Surrogate-model predictions

Within surrogate r²SCAN+rVV10, the Fd-3m Ge(100)/I-42d CuInSe₂(101) interface is found to have a work of separation W_sep of 1.06 J/m².
the P-31c Ti₃O(0001)/Pm-3m Ti₃InN(111) interface was studied in surrogate r²SCAN+rVV10, where its work of separation W_sep equals 4.88 J/m².
the Fd-3m LuRh₂(100)/Cmcm ZrSi₂(010) interface was studied in surrogate r²SCAN+rVV10, where its work of separation W_sep equals 4.89 J/m².
Within surrogate r²SCAN+rVV10, the Fd-3m LaNi₂(100)/P6₃/mmc BN(0001) interface (remark: this method failed a lab check: work of separation) is found to have a work of separation W_sep of 0.6 J/m².